Formula, Symmetry, Method, Debye temperature T_D [K]
Ba2Eu3Cu2Ca2O12, I4/mmm, ML-r2SCAN+U, 433